Machine-learned estimates follow: all values approximate what the named method would give, and none is a calculation or measurement. Some random noise has been added.

ML-r2SCAN+rVV10 relaxed work of separation (cost per unit area of detaching the film, with the impurity on the more favourable face) for Pb (111) bonded to Ti-terminated Ti₅Si₃ (10-11) with 1.08 ML of nitrogen in between (remark: this method has passed no lab check, and failed one on pairs that react): 0.76 J/m^2.
System: a substitutional Ge impurity at the Sc site complexed with a substitutional H impurity at the O site in cubic Sc2O3 (Ia-3); functional: ML-HSE06 hybrid DFT; Eb (neutral pair from neutral constituents, positive = bound): 2.4 eV.
For the association energy for neutral pair from neutral constituents (energy released on pairing) of a pair made of a boron substitutional on germanium and a boron interstitial in zinc-blende SiGe (chemically ordered alloy), ML-HSE06 hybrid DFT yields 2.34 eV.
The table lists the ML-HSE06 hybrid DFT binding energy E<sub>b</sub> (> 0 is attractive) for neutral pair from neutral constituents for the (Bi<sub>Ge</sub> + Se<sub>O</sub>) complex in rutile GeO<sub>2</sub> (P4<sub>2</sub>/mnm) as -0.07 eV.
The predicted segregation energy (energy change on moving the dopant from inside the semiconductor to its most stable interface site) for a single scandium interstitial located at the Si (100)/LaCu₂ boundary (remark: an idealized interface), using ML-r2SCAN meta-GGA, is -2.55 eV.
ML-r2SCAN+rVV10 puts the relaxed work of separation (impurity left on the energetically preferred surface) for an interface holding 3.4 magnesium atoms per square nanometre between In (101) and polar orthorhombic hafnia-type ZrO₂ (210) (remark: this method failed a lab check: a work of adhesion's change between two substrates) at 1.14 J/m^2.
For an extra scandium atom between lattice sites sitting between the TaB₂ film and the Si (111) surface (remark: an idealized interface), the ML-r2SCAN meta-GGA segregation energy (best interface site versus semiconductor bulk, negative values favour pile-up) is about -2.5 eV.
ML-r2SCAN meta-GGA | Pd (001)/rutile-type TiO₂ (110) with 9.1e14 atoms/cm² of sulfur between film and substrate (remark: not checked against measurements) | interfacial work of separation (both surfaces relaxed, impurity retained by the one that binds it more strongly) | 0.1 J/m^2
The ML-HSE06 hybrid DFT data give the attachment energy (one extra neutral interstitial joining a neutral cluster, positive if bound) for interstitial oxygen attached to a complex of one vacancy and one Sn on adjoining lattice sites in germanium as 1.6 eV.
Density functional theory with ML-r2SCAN meta-GGA puts the energy of segregation (dopant at the optimal interface site minus dopant in the semiconductor) for an interstitial palladium atom at the SiGe (110) face beneath a layer of Hf₂Cu (remark: an idealized interface) at about -1.5 eV.
Our ML-r2SCAN meta-GGA estimate of the segregation energy (negative when the best interface site is more stable than a site inside the semiconductor) for indium on a host lattice site sitting between the Ba film and the Si (100) surface (remark: an idealized interface) is -1.86 eV.
The ML-r2SCAN meta-GGA prediction for the dopant segregation energy of an interface between a-TiO₂ and Ge (100) containing one titanium atom in an interstitial position (remark: an idealized interface; a learned potential made the glass) is -5.2 eV.
For an extra scandium atom between lattice sites at the boundary between Si (100) and a film of Zn (remark: an idealized interface), we find the ML-r2SCAN meta-GGA segregation energy (dopant energy at the best interface site minus that inside the semiconductor) to be about -2.5 eV.
The entry for the palladium interstitial at the interface between NiSi and SiGe (110) (remark: an idealized interface) records the ML-r2SCAN meta-GGA interfacial dopant segregation energy as about -1.71 eV.
